Surrogate-model predictions

- alpha-SnO, Hf on Sn's site next to Ta on Sn's site: estimated HSE06 binding energy (positive if they attract) (Fermi level at the conduction band's bottom) 0.07 eV
- 4H-SiC, Zn substituting for Si in the first coordination shell of substitutional P on the Si site: ML-predicted HSE06 binding energy of the pair in charge state -1 0.99 eV
- ZnSe (space group F-43m), migration of interstitial Co, zinc-blende, charge -1: ML-predicted r2SCAN energy barrier for diffusion (excluding formation) 0.56 eV
- cuprite (Cu2O), Fe occupying one Cu site with the N_O substitutional defect as its nearest neighbour: ML-predicted HSE06 (remark: shallow levels aren't counted) ε(+1/0) above the valence band maximum 0.04 eV
- θ-Al2O3 (space group C2/m), Si on the Al sublattice and Be substituting for Al on neighbouring sites: ML-predicted HSE06 binding energy, neutral complex from neutral partners 5.75 eV
- molybdenite (MoS2) (space group P63/mmc), Nb_Mo substitutional defect as a nearest neighbour of one Y atom in place of a host Mo atom: surrogate HSE06 (remark: shallow levels aren't counted) thermodynamic charge transition level (-2/-3) from the valence band 1.04 eV
- quartz-type GeO2, complex of an extra, interstitial sodium atom and interstitial nickel: ML-estimated HSE06 (remark: shallow levels aren't counted) +2/+1 level relative to the VBM 1.97 eV
- SiO2 (space group P3221), vanadium migration by the interstitial mechanism, α-quartz, charge +3: ML-predicted HSE06 migration barrier 0.57 eV
- silicon, S_Si substitution next to a Fe_i interstitial: estimated HSE06 complex binding energy for total charge 0 0.96 eV
- zinc-blende AlAs (space group F-43m), Mn-on-Al substitution with one Ta atom in place of a host Al atom as its nearest neighbour: surrogate HSE06 binding energy (positive if they attract) (Mn_Al(-1) + Ta_Al(+2) → Mn_Al–Ta_Al(+1)) 0.8 eV
- GaSb, Ge on interstitial sites in the 0 charge state, zinc-blende: estimated r2SCAN migration barrier 0.56 eV
- monoclinic ZrO2, Ga on O's site next to Y on Zr's site: estimated HSE06 (remark: shallow levels aren't counted) transition level above valence band (+2/0) 2.96 eV
- zinc-blende BN, substitutional oxygen on the nitrogen sublattice next to strontium in place of one boron atom: ML-estimated HSE06 binding energy associated with O_N(+1) + Sr_B(+1) → O_N–Sr_B(+2) 1 eV
- C (space group Fd-3m), chromium migration by the interstitial mechanism, diamond-cubic, charge 0: ML-r2SCAN migration barrier 3 eV
- CdTe (space group F-43m), interstitial Ta in charge state +1, zinc-blende: estimated r2SCAN activation energy for migration 0.99 eV
- beta-Si3N4, nearest-neighbor pair of a Si vacancy and Ag replacing a Si atom: estimated HSE06 binding energy when E_F lies at mid-gap -0.09 eV